Estimated by a model fitted to DFT

[surrogate r2SCAN+rVV10] Pnma NiGe(101) on I4/mmm Sm2O2Te(101) (remark: this method failed a lab check: work of separation): work of separation W_sep = 1.12 J/m^2
[surrogate r2SCAN+rVV10] Cu3Ge(100) grown on Ag(100): work of separation W_sep = 2.16 J/m^2
[surrogate r2SCAN+rVV10] R32 Ni3Se2(01-12) on P4/nmm BiOI(001) (remark: this method failed a lab check: work of separation): work of separation W_sep = 0.23 J/m^2
[surrogate r2SCAN+rVV10] NdGa2(10-12) grown on CuS2(100): work of separation W_sep = 2.85 J/m^2
[surrogate r2SCAN+rVV10] GaF3(0001) grown on CaMg2Bi2(0001): work of separation W_sep = 2.04 J/m^2
[surrogate r2SCAN+rVV10] Nb5Si3(110) grown on PbSe(110) (remark: this method failed a lab check: work of separation): work of separation W_sep = 2.27 J/m^2
[surrogate r2SCAN+rVV10] LaSn3(100) grown on Ni(111): work of separation W_sep = 2.92 J/m^2
[surrogate r2SCAN+rVV10] Ir4Si5(001) grown on Co2B(110): work of separation W_sep = 4.92 J/m^2